Wherever a method is named below, the value is a machine-learned estimate of what it would give, not a calculation or measurement. Some random noise has been added.

As for the dopant-decorated vacancy AlP2V in Si (Fd-3m), the total neutral-cluster binding energy with surrogate HSE06 comes out at 4.75 eV.
Here the neutral binding energy (referenced to the two isolated neutral defects, positive if pairing is favoured) for a single Br atom replacing O paired with the Zn interstitial at nearest-neighbour distance in tetragonal SrTiO3 is given by surrogate HSE06 as 0.0 eV.
The surrogate r2SCAN result for the relaxed separation work (lower of the values for leaving the impurity on the film or on the substrate) of the Nb(110)/S-ended Ti2SC(0001) (211 MAX structure) junction incorporating H at a coverage of 2/3 ML (remark: not checked against measurements) is about 1.50 J/m2.
Density functional theory with surrogate HSE06 puts the trapping energy (energy released when the neutral cluster binds one more neutral interstitial) for Li at an interstitial site attached to the AsV cluster in Si (Fd-3m) at about 2.10 eV.
For the binding energy (energy released when two neutral defects form a neutral pair) for HfO2 (Pca21) with one Au atom in an interstitial position sitting right next to one In atom in place of a host Hf atom, the surrogate HSE06 value is about 1.8 eV.
The surrogate HSE06 functional places the binding energy (cost of moving the two defects far apart, all species neutral) for one P atom in place of a host Hf atom immediately neighbouring S substituting for O in Hf0.5Zr0.5O2 in hafnia's polar orthorhombic form, with Hf and Zr in alternate (001) planes at 1.6 eV.
The surrogate r2SCAN+rVV10 number for the relaxed separation work (lower of the values for leaving the impurity on the film or on the substrate) of MgB-ended aluminium diboride-type MgB2(10-14) coated with Bi(0001), with 4.9e14 B atoms per square centimetre at the boundary (remark: this method has passed no lab check, and failed one on pairs that react) is 0.83 J/m2.
The short answer is that the surrogate HSE06 binding energy (drop in energy from two distant neutral defects to one neutral pair) for TiO2 (I41/amd) containing an extra Zn atom between lattice sites and B on the Ti sublattice as nearest neighbours is 4.3 eV.
In this work, the segregation energy (final minus initial energy as the dopant leaves the semiconductor interior for the best interface site) for an interstitial Mn atom at an interface site in the YSe/Si(001) stack (remark: an idealized interface) at the surrogate r2SCAN level is -1.58 eV.
For Ge on a host lattice site at the interface of Pd on Si(111) (remark: an idealized interface), the segregation energy (final minus initial energy as the dopant leaves the semiconductor interior for the best interface site) at the surrogate r2SCAN level of theory is 0.1 eV.
The defect-defect binding energy for TiO2 (P42/mnm) with the Cr_i defect sitting right next to one Y atom in place of a host Ti atom (remark: all defects neutral), according to surrogate HSE06, is 3.5 eV.
System: a layer of Pb(001) on a substrate of MnP-type NiSi(111) with H at a coverage of 1/3 ML sandwiched between them (remark: not checked against measurements); functional: surrogate r2SCAN; relaxed work of separation (impurity left on the energetically preferred surface): 0.99 J/m².
Here the pair binding energy (energy of the isolated neutral defects minus that of the neutral pair) for the nearest-neighbour pair of substitutional Sn on the Si site and a single Sn atom replacing Si in SiGe, ordered as zinc blende (the real alloy is random) is given by surrogate HSE06 as 0.15 eV.
In the case of Ta2O5(100) (B-type pentoxide structure) covered first with 4.7e14 atoms/cm² of B and then with Pd(111) (remark: this method failed a lab check: a work of adhesion's change between two substrates), the separation energy per unit area (after relaxation, impurity kept on the side that minimizes the energy) from surrogate r2SCAN+rVV10 is 1.8 J/m².
Method: surrogate HSE06; property: binding energy (drop in energy from two distant neutral defects to one neutral pair); structure: the nearest-neighbour pair of the Be_Ge substitutional defect and an extra Nb atom between lattice sites in quartz-type GeO2; value: 7.8 eV.
The entry for a single Te atom replacing Si located at the SiGe(001)/LuSi boundary (remark: an idealized interface) records the surrogate r2SCAN segregation energy (final minus initial energy as the dopant leaves the semiconductor interior for the best interface site) as -0.65 eV.
Surrogate r2SCAN+rVV10 | the Li(110)/B-ended aluminium diboride-type TiB2(0001) stack with a sheet density of 1.3e15 B atoms per cm² between the layers (remark: this method has passed no lab check, and failed one on pairs that react) | interfacial work of separation | 3.3 J/m²
For an interstitial S atom at the interface that Si(001) forms with amorphous SnO2 (remark: an idealized interface; a learned potential made the glass), the interfacial dopant segregation energy expected from surrogate r2SCAN is about -2.1 eV.
